README: all listed values are machine-learned estimates of what the stated method would give and should not be cited as calculations or measurements. Some random noise has been added.

For an interstitial H atom sitting between the YGe film and the Si(110) surface (remark: an idealized interface), the interfacial segregation energy at the surrogate r2SCAN level of theory is -2.1 eV.
The surrogate r2SCAN+rVV10 number for the relaxed work of separation of an overlayer of Rh(111) on WO3(010) (monoclinic tungsten trioxide structure) with 3/4 ML of C at the buried interface (remark: this method failed a lab check: a work of adhesion's change between two substrates) is about 0.67 J/m2.
The surrogate r2SCAN data give the work of adhesion (energy per area to part the interface into relaxed surfaces, leaving the impurity where the energy is lower) for the Mg(0001)/FeB-type TiB(210) boundary decorated with H at 0.56 monolayer coverage (remark: not checked against measurements) as 1.5 J/m2.
For the relaxed work of adhesion of the Cu3Au(111)/Co-ended CoSi(111) (FeSi structure) interface after the addition of N at a dose of 3.0e14 cm^-2 (remark: not checked against measurements), surrogate r2SCAN yields about 1.6 J/m².
Next is Nb(110) in contact with YF3(010) (β-YF3 structure) across an interface containing an amount of B equivalent to 1/4 ML (remark: not checked against measurements), where surrogate r2SCAN puts the impurity-modified work of separation at 0.1 J/m2.
This section concerns a substitutional Mg atom and Cd substituting for Ge side by side in germanium, whose binding energy (cost of moving the two defects far apart, all species neutral) in surrogate HSE06 is 1.0 eV.
The predicted defect-pair binding energy (all species neutral, positive for attraction) for the P-on-Ge substitution and Zn at a site normally held by Ge in adjacent positions in the Ge (Fd-3m) lattice, using surrogate HSE06, is 1.9 eV.
With exchange and correlation described by surrogate r2SCAN, the segregation energy (best interface site versus semiconductor bulk, negative values favour pile-up) for one Ni atom in an interstitial position where Hf5Si3 meets Ge(001) (remark: an idealized interface) is about -1.75 eV.
The surrogate r2SCAN+rVV10 value of the work of separation (relaxed, with the impurity staying on whichever surface gives the lower energy) for a film of Rh(111) on Li2O(111) (antifluorite structure) with 3.7e14 Ti atoms per square centimetre at the interface (remark: this method failed a lab check: a work of adhesion's change between two substrates) is about 2.0 J/m².
The surrogate r2SCAN result for the interfacial segregation energy (energy at the preferred interface site, taking the semiconductor interior as zero) of the Be-on-Si substitution sitting between the HfIr3 film and the Si(111) surface (remark: an idealized interface) is -2.1 eV.
Modelling an interface between V3B2 (relaxed from COD 1510850) and Si(001) containing As on a host lattice site (remark: an idealized interface) with surrogate r2SCAN, one finds that the minimum segregation energy (interface minus semiconductor interior, at the most favourable site) is -0.6 eV.
The total binding energy (fully separated minus clustered, neutral charge states throughout) obtained with surrogate HSE06 for a dopant-vacancy complex of composition CAs2V in Si (Fd-3m) is 3.8 eV.
If surrogate r2SCAN is used for a film of Nb(110) on La2O3(0001) (A-type sesquioxide structure) with 3.2e14 S atoms per square centimetre at the interface (remark: not checked against measurements), the resulting relaxed work of separation is 1.1 J/m².
Property: defect-pair binding energy; system: a complex of substitutional Co and an extra Ni atom between lattice sites at nearest-neighbour separation in germanium (remark: all defects neutral); surrogate HSE06 value: 1.48 eV.
